Bi(0001) on ZnTiO3(0001) (ilmenite structure) | ML-r2SCAN+rVV10 (remark: this method failed a lab check) | work of separation W$_{sep}$ 0.48 J/m^2
Ca (111) bonded to TiC (001) | ML-r2SCAN+rVV10 (remark: this method failed a lab check) | work of separation W$_{sep}$ 1.71 J/m^2
Ag(111) on V2C(110) (ζ-Fe2N structure) | ML-r2SCAN+rVV10 (remark: this method failed a lab check) | work of separation W$_{sep}$ 2.54 J/m^2
CuZn(110) on NbN(110) (rock salt structure) | ML-r2SCAN+rVV10 (remark: this method failed a lab check) | work of separation W$_{sep}$ 2.73 J/m^2
Cu (001) bonded to TiAl-ended Ti$_3$AlC (001) | ML-r2SCAN+rVV10 (remark: this method failed a lab check) | work of separation W$_{sep}$ 3.21 J/m^2
CoAl (110) bonded to TiO2-ended BaTiO$_3$ (001) | ML-r2SCAN+rVV10 (remark: this method failed a lab check) | work of separation W$_{sep}$ 1.71 J/m^2
Mo(110) on TiB(101) (FeB structure) | ML-r2SCAN+rVV10 (remark: this method failed a lab check) | work of separation W$_{sep}$ 4.74 J/m^2
Mo (110) bonded to MoSi-ended Mo$_5$Si$_3$ (110) | ML-r2SCAN+rVV10 (remark: this method failed a lab check) | work of separation W$_{sep}$ 4.87 J/m^2
Fe(110) on LaScO3(010) (orthorhombic perovskite structure) | ML-r2SCAN+rVV10 (remark: this method failed a lab check) | work of separation W$_{sep}$ 1.77 J/m^2
CuAu (101) bonded to Al-ended Ti$_3$AlC$_2$ (0001) | ML-r2SCAN+rVV10 (remark: this method failed a lab check) | work of separation W$_{sep}$ 2.99 J/m^2
Rh(111) on WO2(111) (tugarinovite structure) | ML-r2SCAN+rVV10 (remark: this method failed a lab check) | work of separation W$_{sep}$ 2.35 J/m^2
Ag (001) bonded to V-ended V$_3$Si (111) | ML-r2SCAN+rVV10 (remark: this method failed a lab check) | work of separation W$_{sep}$ 2.60 J/m^2